| Formula | Space group | Theory | vib. free energy (100 K) [meV atom⁻¹] |
|---|---|---|---|
| C6H21BN3P | Cc | ML-r2SCAN+rVV10 | 207.0 |
| rhombohedral strontium bismuth indium oxide (Sr2BiInO6) | R-3, #148 | ML-r²SCAN | 48.4 |
| monoclinic strontium magnesium scandium oxide (SrMgSc2O5) | P21/c, #14 | ML-r²SCAN | 63.0 |
| monoclinic tin aluminum oxide (SnAl2O6) | Cm, #8 | ML-r2SCAN+U | 83.0 |
| tetragonal lithium copper indium sulfide (LiCuIn2S4) | I-42m, #121 | ML-r²SCAN | 35.4 |
| CoGa2SeS3 | Imm2 | ML-r²SCAN | 36.0 |
| LaPd3Te4 | Pm-3n | ML-r²SCAN | 10.3 |
| tetragonal sodium gold hydride (Na2AuH4) | I4/mmm, #139 | ML-r²SCAN | 114.9 |